Properties predicted by machine learning for real and hypothetical materials (not simulated directly):

According to ML-r2SCAN with hybrid band edges, a SiGe channel with an a-Al0.7Be0.3O1.35 dielectric (remark: a learned potential made the glass; this method failed a lab check) has a conduction band step from SiGe to Al0.7Be0.3O1.35 of 2.41 eV.
At the ML-r2SCAN with hybrid band edges level, a Ge channel with an a-TiO1.22N0.52 dielectric (remark: a learned potential made the glass; this method failed a lab check) shows a conduction band step from Ge to Ti1O1.22N0.52 of 0.73 eV.
According to ML-r2SCAN with hybrid band edges, a MoS2 monolayer channel with an a-Dy0.9Ta0.1O1.6 dielectric (remark: a learned potential made the glass; this method failed a lab check; 4f levels left out) has a conduction band step from MoS2 to Dy0.9Ta0.1O1.6 of 3.34 eV.
At the ML-r2SCAN with hybrid band edges level, a GaSb channel with an a-Hf0.6Sc0.4O1.8 dielectric (remark: a learned potential made the glass; this method failed a lab check) shows a conduction band step from GaSb to Hf0.6Sc0.4O1.8 of 2.31 eV.
According to ML-r2SCAN with hybrid band edges, a Si channel with an a-MgO0.73N0.18 dielectric (remark: a learned potential made the glass; this method failed a lab check) has a conduction band step from Si to Mg1O0.73N0.18 of 0.58 eV.
According to ML-r2SCAN with hybrid band edges, a 4H-SiC channel with an a-Ba0.6Ta0.4O1.6 dielectric (remark: a learned potential made the glass; this method failed a lab check) has a conduction band step from 4H-SiC to Ba0.6Ta0.4O1.6 of 0.21 eV.
At the ML-r2SCAN with hybrid band edges level, a SiGe channel with an a-Zr0.9Mg0.1O1.9 dielectric (remark: a learned potential made the glass; this method failed a lab check) shows a conduction band step from SiGe to Zr0.9Mg0.1O1.9 of 1.60 eV.
According to ML-r2SCAN with hybrid band edges, amorphous Sc1O0.91N0.39 on SiGe (remark: a learned potential made the glass; this method failed a lab check) has a conduction band step from SiGe to Sc1O0.91N0.39 of 1.44 eV.